Machine-learning estimates, not calculations

[estimated r2SCAN+rVV10] Au(100) on top of NaBr(110) (remark: this method failed a lab check: work of separation): work per unit area to separate the interface into two free surfaces = 0.51 J m⁻²
[estimated r2SCAN+rVV10] CuInSe2(101) on top of TiO2(101) (P42/mnm): work per unit area to separate the interface into two free surfaces = 0.42 J m⁻²
[estimated r2SCAN+rVV10] Ti(0001) on top of CeO2(111) (remark: this method failed a lab check: work of separation): work per unit area to separate the interface into two free surfaces = 3.75 J m⁻²
[estimated r2SCAN+rVV10] Fd-3m Co3O4(100) on Amm2 BaTiO3(100): work per unit area to separate the interface into two free surfaces = 2.36 J m⁻²
[estimated r2SCAN+rVV10] LaH2(111) on top of CoGa(110): work per unit area to separate the interface into two free surfaces = 2.07 J m⁻²
[estimated r2SCAN+rVV10] La10Si8O3(10-10) on top of Ta2C(0001): work per unit area to separate the interface into two free surfaces = 3.01 J m⁻²
[estimated r2SCAN+rVV10] TaO2(110) on top of WC(10-11): work per unit area to separate the interface into two free surfaces = 2.42 J m⁻²
[estimated r2SCAN+rVV10] MoB2(10-14) on top of MgTe(11-20) (remark: this method failed a lab check: work of separation): work per unit area to separate the interface into two free surfaces = 1.06 J m⁻²
[estimated r2SCAN+rVV10] Y4C5(100) on top of CaCrO4(110) (remark: this method failed a lab check: work of separation): work per unit area to separate the interface into two free surfaces = 2.2 J m⁻²
[estimated r2SCAN+rVV10] ScB12(100) on top of LaCuO3(01-12): work per unit area to separate the interface into two free surfaces = 5.4 J m⁻²
[estimated r2SCAN+rVV10] SrAg5(10-10) on top of K2PtS2(011) (remark: this method failed a lab check: work of separation): work per unit area to separate the interface into two free surfaces = 0.85 J m⁻²
[estimated r2SCAN+rVV10] Ni2In3(01-11) on top of NbAs(001): work per unit area to separate the interface into two free surfaces = 2.95 J m⁻²
[estimated r2SCAN+rVV10] cubic TaN(100) on top of Ti2O(0001): work per unit area to separate the interface into two free surfaces = 4.33 J m⁻²
[estimated r2SCAN+rVV10] InTe(100) on top of MgF2(100) (remark: this method failed a lab check: work of separation): work per unit area to separate the interface into two free surfaces = 0.24 J m⁻²
[estimated r2SCAN+rVV10] ZrSe3(101) on top of ZnAs(010): work per unit area to separate the interface into two free surfaces = 0.42 J m⁻²
[estimated r2SCAN+rVV10] TaGe2(0001) on top of SrMg(100): work per unit area to separate the interface into two free surfaces = 1.99 J m⁻²
[estimated r2SCAN+rVV10] Cs(110) on top of Pd3B(001): work per unit area to separate the interface into two free surfaces = 1.23 J m⁻²
[estimated r2SCAN+rVV10] P4/mmm BaNb4O6(001) on Pnma ZrPtGe(001): work per unit area to separate the interface into two free surfaces = 1.49 J m⁻²
[estimated r2SCAN+rVV10] N-ended antiperovskite-structured Ti3AlN(111) covered by Be(0001) (remark: this method has passed no lab check, and failed one on pairs that react): reversible work per unit area to separate the interface into two free surfaces = 3.23 J m⁻²
[estimated r2SCAN+rVV10] V3B2(110) on top of fcc Co(100): work per unit area to separate the interface into two free surfaces = 5.77 J m⁻²
[estimated r2SCAN+rVV10] YMg(110) on top of ZrIr3(111): work per unit area to separate the interface into two free surfaces = 3.51 J m⁻²
[estimated r2SCAN+rVV10] Ir(110) on top of ZrIr3(111): work per unit area to separate the interface into two free surfaces = 5.03 J m⁻²
[estimated r2SCAN+rVV10] I4/mmm BaO2(001) on P42/ncm AuI(001): work per unit area to separate the interface into two free surfaces = 0.28 J m⁻²
[estimated r2SCAN+rVV10] Fm-3m Au(110) on C2/m CuAl(11-2): work per unit area to separate the interface into two free surfaces = 2.87 J m⁻²